# A fitted model's guesses (not calculations)

Formula  Space group  Method  Crystal binding energy relative to isolated atoms [eV atom⁻¹]
Sn4GeSe6  Cc  ML-r²SCAN+rVV10  3.43
Cs4Zn2Si2SnGe3  P-1  ML-r2SCAN meta-GGA  2.67
SnGd2S  Cmcm  ML-r2SCAN meta-GGA  5.09
VTiO5  Cc  ML-r²SCAN+rVV10  6.10
BaIr2B2  Fddd  ML-r2SCAN meta-GGA  6.41
Ni7Ge8  P2/m  ML-r2SCAN meta-GGA  4.46
Gd2Sr2O5  I4/mmm  ML-r2SCAN meta-GGA  6.15
Cu34H20  C2  ML-r²SCAN+rVV10  3.45